# Neural-network predictions for materials that may not exist

Compound & Symmetry & Functional & Static dielectric constant \\
\hline
tetragonal B$_{2}$Hf$_{2}$O$_{5}$Se$_{2}$ & I4/mmm & ML-r²SCAN & 10 \\
Al3CuSiNO6 & P-6m2 & ML-HSE & 8 \\
rhombohedral ZnMgO$_{2}$ & R$\bar{3}$m & ML-r²SCAN & 16 \\
monoclinic Ge$_{2}$TeS$_{6}$ & C2/c & ML-r²SCAN & 13 \\
rhombohedral YRbS$_{2}$ & R$\bar{3}$m & ML-r²SCAN and r²SCAN+rVV10 & 11 \\
orthorhombic Na2HoF5 & Pnma & ML-r²SCAN0 & 7 \\
LiAl2O4 & Ama2 & ML-HSE & 5.9 \\
rhombohedral WInN$_{3}$ & R3 & ML-r²SCAN & 35 \\